Surrogate-model predictions

Calculations on Pt(111) on TiO2(100) (rutile structure) with ML-r2SCAN+rVV10 (remark: this method failed a lab check: a work of adhesion's change between two substrates) yield an interfacial work of separation of 0.7 J/m².
Calculations on Ru (0001) deposited on Ta₃N₅ (011) with ML-r2SCAN+rVV10 (remark: this method failed its lab check) yield an interfacial work of separation of 2.1 J/m².
With ML-r2SCAN+rVV10, we obtain for a film of cubic FeCo (110) on trirutile Bi₂MgO₆ (110) (remark: this method failed a lab check: work of separation) an interfacial work of separation of 4.7 J/m².
With ML-r2SCAN+rVV10, we obtain for a film of orthorhombic Rh₂O₃ (100) on orthorhombic MgGeN₂ (010) an interfacial work of separation of 3.3 J/m².
Calculations on a film of rock-salt InTe (100) on cubic Nb₃Al₂C (100) with ML-r2SCAN+rVV10 yield an interfacial work of separation of 1.9 J/m².
With ML-r2SCAN+rVV10, we obtain for P4/nmm ZrSiS(001) on P42/mnm MoO2(001) an interfacial work of separation of 1.7 J/m².
Calculations on Pm-3n Mo3Ge(100) on I4/m Hf5Te4(100) with ML-r2SCAN+rVV10 yield an interfacial work of separation of 2.1 J/m².
Calculations on P63mc BeO(10-10) on P4/nmm NaMgAs(001) with ML-r2SCAN+rVV10 yield an interfacial work of separation of 0.8 J/m².